Properties predicted by machine learning for possibly hypothetical materials.

Crystal, Space group, Case, Functional, Surface energy σ [J m-2]
monoclinic Br2CaN2, C2/m, (100) surface, ML-r2SCAN+rVV10, 0.1
trigonal Mg5Sb4Sm, P-3m1, (10-12) surface, ML-DFT (r2SCAN), 0.5